ML estimates for real and hypothetical materials

According to ML-r2SCAN+rVV10, AgGa7Ni4 (Fm-3, No. 202) has a formation energy of -0.26 eV/atom.

At the ML-DFT-HSE06 level, S vacancy in CuAlSnS4 (Imma) (remark: further charges may be stable) shows a (0/+) defect level above the top of the valence band of 0.91 eV.

According to ML-DFT-HSE06, KNbO8PTa (P1, No. 1) (remark: without LO-TO splitting) has a top zone-centre optical mode of 1154 1/cm.

According to ML-r2SCAN with HSE06's shift, (Ti0.8Te0.2)O2 glass (remark: a learned potential made the glass; this method failed a lab check) has an estimated Tauc bandgap Eg of 3.75 eV.

At the ML-PBEsol+SOC level, AgSnZr (P-62m, No. 189) shows a room-temperature resistivity of 83 μΩ·cm.

At the ML-DFT-HSE06 level, CaSe3Ti (P21/m, No. 11) shows an estimated band gap of 0.88 eV.

According to ML-DFT-r2SCAN, the (100) surface of Fe17Ga8MnTh6 (I4mm, No. 107) has a γ_surf of 1.61 J m⁻².

At the ML-r2SCAN+rVV10 level, Si-K-O glass (cation ratio Si:K = 85:15) (remark: a learned potential made the glass) shows a gravimetric density of 2.23 g cm⁻³.